{"formula": "Al₂GeS", "sg": "I4̄2d, #122", "case": "Mg_{Al} center", "xc": "ML-HSE06", "remark": "further charges may be stable", "transition level above valence band (+1/0) [eV]": 0.3}
{"formula": "HgMg3Te4", "sg": "Fmm2", "case": "Al on Mg's site", "xc": "ML-r²SCAN+rVV10 with HSE06 band edges", "remark": "further charges may be stable", "transition level above valence band (+1/0) [eV]": 2.0}
{"formula": "BaHf(BO₃)₂", "sg": "R3̄, #148", "case": "Si_{B} center", "xc": "ML-HSE06", "remark": "further charges may be stable", "transition level above valence band (+1/0) [eV]": 4.2}
{"formula": "SrGa₂S₄", "sg": "Cmcm, #63", "case": "Zn_{Ga} center", "xc": "ML-r²SCAN with HSE06 band edges", "remark": "further charges may be stable", "transition level above valence band (+1/0) [eV]": 0.5}
{"formula": "Zn₂SnO₄", "sg": "P4₁22, #91", "case": "Cl_{O} center", "xc": "ML-HSE06", "remark": "further charges may be stable", "transition level above valence band (+1/0) [eV]": 3.3}
{"formula": "Cd₃P₂", "sg": "Ia3̄, #206", "case": "Cdᵢ center", "xc": "ML-HSE06", "remark": "further charges may be stable", "transition level above valence band (+1/0) [eV]": 0.8}
{"formula": "AlC₆As", "sg": "P6₃mc, #186", "case": "Asᵢ center", "xc": "ML-HSE06", "remark": "further charges may be stable", "transition level above valence band (+1/0) [eV]": 1.4}
{"formula": "ordered Hf₀.₇₅Zr₀.₂₅O₂", "sg": "I4̄2m, #121", "case": "Ti_{Zr} center", "xc": "ML-r²SCAN with HSE06 band edges", "remark": "further charges may be stable", "transition level above valence band (+1/0) [eV]": 1.0}
{"formula": "Bi₂O₂Se", "sg": "C2/c, #15", "case": "Cl_{Se} center", "xc": "ML-r²SCAN+rVV10 with HSE06 band edges", "remark": "further charges may be stable", "transition level above valence band (+1/0) [eV]": 1.6}
{"formula": "Ti₂Ir₂BiAs", "sg": "Pm, #6", "case": "C_{As} center", "xc": "ML-DD-RSH-CAM", "remark": "further charges may be stable", "transition level above valence band (+1/0) [eV]": 0.2}
{"formula": "La4Tm2Ni6O21", "sg": "P-421m", "case": "Tm on Ni's site", "xc": "ML-DD-RSH-CAM", "remark": "further charges may be stable; 4f levels left out", "transition level above valence band (+1/0) [eV]": 0.9}
{"formula": "FeAl15C12", "sg": "R3m", "case": "La on Fe's site", "xc": "ML-HSE06", "remark": "further charges may be stable", "transition level above valence band (+1/0) [eV]": 0.5}
{"formula": "SrV₂O₆", "sg": "C2/m, #12", "case": "Va_{O} center", "xc": "ML-r²SCAN with HSE06 band edges", "remark": "further charges may be stable", "transition level above valence band (+1/0) [eV]": 3.7}
{"formula": "KMg₂ScSe₄", "sg": "I4̄2m, #121", "case": "Mg_{K} center", "xc": "ML-HSE06", "remark": "further charges may be stable", "transition level above valence band (+1/0) [eV]": 3.0}
{"formula": "InAl₂As₃", "sg": "Cc, #9", "case": "V_{As} center", "xc": "ML-r²SCAN+rVV10 with HSE06 band edges", "remark": "further charges may be stable", "transition level above valence band (+1/0) [eV]": 0.9}
{"formula": "Ba₃ZnPtO₆", "sg": "R3̄c, #167", "case": "N_{O} center", "xc": "ML-r²SCAN with HSE06 band edges", "remark": "further charges may be stable", "transition level above valence band (+1/0) [eV]": 0.9}